ML-r²SCAN+rVV10 predicts that GaSnNaTe3 [Cm] (remark: without LO-TO splitting) has a maximum zone-center phonon frequency (no LO-TO splitting) of 222 cm^-1. ML-r²SCAN+U gives BeV6Ge3WO22 [P1] (remark: without LO-TO splitting) a maximum zone-center phonon frequency (no LO-TO splitting) of 956 cm^-1. ML-r²SCAN+rVV10 predicts that Sc2Sr3O6 [I4/mmm] (remark: without LO-TO splitting) has a maximum zone-center phonon frequency (no LO-TO splitting) of 682 cm^-1. ML-r²SCAN+rVV10 gives AgIn2PSe2 [P-1] (remark: without LO-TO splitting) a maximum zone-center phonon frequency (no LO-TO splitting) of 335 cm^-1. ML-r2SCAN predicts that trirutile iron tellurate (remark: without LO-TO splitting) has a maximum zone-center phonon frequency (no LO-TO splitting) of 767 cm^-1. ML-r²SCAN+rVV10 gives InNaSe2 [Fd-3m] (remark: without LO-TO splitting) a maximum zone-center phonon frequency (no LO-TO splitting) of 204 cm^-1. ML-r²SCAN0 predicts that NbBaF7 [Pa-3] (remark: without LO-TO splitting) has a maximum zone-center phonon frequency (no LO-TO splitting) of 661 cm^-1. ML-r²SCANh gives lithium gallium oxide [R-3m] (remark: without LO-TO splitting) a maximum zone-center phonon frequency (no LO-TO splitting) of 620 cm^-1.